## rhombohedral S8Sb3Ti (#166)
ML-r2SCAN+rVV10 results
plasma frequency: 2.42 eV

## orthorhombic HfIn7Ti5 (#44)
ML-r2SCAN results
plasma frequency: 1.84 eV

## rhombohedral Al4Co2Fe (#166)
ML-r2SCAN results
plasma frequency: 3.34 eV

## monoclinic Fe2Pd6Zr (#12)
ML-r2SCAN results
plasma frequency: 3.87 eV

## ZrTaNb6 (Amm2)
ML-r2SCAN results
plasma frequency: 6.40 eV

## Hf3Co2NiTi3 (Cm)
ML-r2SCAN results
plasma frequency: 2.19 eV

## monoclinic Au4CaGe2 (#12)
ML-r2SCAN results
plasma frequency: 4.45 eV

## CaAu2Zn7 (P3m1)
ML-r2SCAN results
plasma frequency: 5.86 eV

## orthorhombic Ir2O6Ti (#31)
ML-r2SCAN results
plasma frequency: 1.28 eV

## orthorhombic CuScY (#62)
ML-r2SCAN results
plasma frequency: 2.04 eV

## monoclinic FeNb3S2Se8 (#6)
ML-r2SCAN+rVV10 results
plasma frequency: 1.59 eV

## Mg4ZnCu2Pd5 (Cm)
ML-r2SCAN results
plasma frequency: 6.18 eV

## triclinic AuGa8Gd3Ti8V4 (#1)
ML-r2SCAN results
plasma frequency: 1.52 eV

## Sc19TaMn3C4N14 (Pmm2)
ML-r2SCAN results
plasma frequency: 1.97 eV

## monoclinic CuIrSr6 (#12)
ML-r2SCAN, from the Fermi surface results
mean plasma frequency: 2.36 eV

## orthorhombic FeLi5Pd6 (#71)
ML-r2SCAN results
plasma frequency: 4.50 eV

## hexagonal Ba2CuNiSb2 (#187)
ML-r2SCAN+rVV10 results
plasma frequency: 2.83 eV

## monoclinic AsBa8C4 (#12)
ML-r2SCAN+rVV10 results
plasma frequency: 1.32 eV

## MnPd15Rh4 (P4/mmm)
ML-r2SCAN results
plasma frequency: 4.84 eV

## ZrNbB4 (Immm)
ML-r2SCAN results
plasma frequency: 6.85 eV

## trigonal Ga9In6La2SrY3 (#164)
ML-r2SCAN results
plasma frequency: 3.42 eV

## monoclinic Ag8Au3La3 (#12)
ML-r2SCAN results
plasma frequency: 3.49 eV

## hexagonal Al2B18C9Ni4Sc3 (#191)
ML-r2SCAN results
plasma frequency: 2.56 eV

## rhombohedral AgMg2Pd (#166)
ML-r2SCAN results
plasma frequency: 7.67 eV